Surrogate-model predictions

| Compound | System | Functional | Remark | Result |
|---|---|---|---|---|
| 4H-SiC | Be–Lu defect pair (Be_Si–Lu_Si) | ML-estimated HSE06 hybrid DFT | - | E_b (positive = bound) for neutral defects 1.38 eV |
| 2H-AlN | Fe–S defect pair (Fe_Al–S_N) | surrogate HSE06 hybrid DFT | shallow levels aren't counted | (+1/0) defect level above the top of the valence band 2.45 eV |